Estimates from a network trained on simulations for known or invented materials (not first-principles results).

With ML-DFT (r2SCAN), we obtain for orthorhombic KNa4Ho2S2F7 [Imm2, No. 44] an electron effective mass of 0.6 m_e.
With ML-DFT (r2SCAN), we obtain for cubic Mo3Sn [Pm-3n, No. 223] (remark: without LO-TO splitting) a highest zone-center phonon of 246 cm-1.
With ML-DFT (r2SCAN), we obtain for tetragonal Sr6MgAl [I4/mmm, No. 139] a plasma frequency of 2.7 eV.
Calculations on the Nd–Ir exchange defect in tetragonal NdIrP [I4_1md, No. 109] (charge: 0) with ML-DFT (r2SCAN) yield an energy to exchange two nearby atoms of 4.9 eV.
With ML-r²SCAN+rVV10, we obtain for orthorhombic Cs2AgAlSb2 [Ibam, No. 72] a hole mass of 0.5 m_e.
Calculations on the neutral Ni vacancy in orthorhombic La3Ni5Fe [Imma, No. 74] (Ni-rich regime) with ML-DFT (r2SCAN) yield a formation energy of 0.8 eV.
Calculations on an In0.3125Ga0.6875As0.3125Sb0.6875/Ga0.875In0.125Sb heterostructure on a (001) GaSb substrate with ML-HSE06 + spin-orbit coupling (remark: this method failed a lab check) yield an electron barrier from the first layer into the second of 0.3 eV.
With ML-r²SCAN+rVV10, we obtain for TlPdS [P-3m1] a formation energy of -0.4 eV/atom.
With ML-r²SCAN+rVV10, we obtain for amorphous Hf19.4Bi8Si7.3O65.3 (remark: a learned potential made the glass) a Young's modulus of 97 GPa.
Calculations on P63/mmc Li3As(0001) on Fd-3m Si(110) with ML-r²SCAN+rVV10 (remark: this method failed a lab check) yield a work of separation of 1.0 J/m².
With ML-DFT (r2SCAN), we obtain for the (102) surface of TaCrMnC2P [Immm] a work function of 4.3 eV.
With ML-r²SCAN+rVV10, we obtain for a (0001) slab of rhombohedral RbYTe2 [R-3m, No. 166] a surface energy of 0.5 J/m2.
Calculations on PbSe(110) [Fm-3m] on a BaZrO3(100) [Pm-3m] substrate with ML-r²SCAN+rVV10 with HSE06 band edges yield a valence offset (film less substrate) of 2.4 eV.
Calculations on interstitial H in In5As3P2 [R3m] with an ML model of the study of a defect (r²SCAN, against HSE06's band edges) (remark: further charges may be stable) yield a defect's formation energy in mid-gap, under the growth that favours it of 1.3 eV.
With ML-hybrid DFT (HSE06), we obtain for a (10-10) slab of hexagonal MnPo [P6_3/mmc, No. 194] (from the bulk band edges) an ionization potential of 5.1 eV.
Calculations on a (101) slab of tetragonal TeNiO4 [I4_1/a, No. 88] with ML-DFT (r2SCAN) yield a surface energy of 0.7 J/m2.